sodium calcium iodide (NaCaI₃) (space group #88)
functional: ML-r²SCAN+rVV10
cohesive energy: 3.18 eV/atom

sodium holmium vanadium oxide (NaHoVO₄) (space group #6)
functional: ML-r²SCAN+rVV10
cohesive energy: 6.16 eV/atom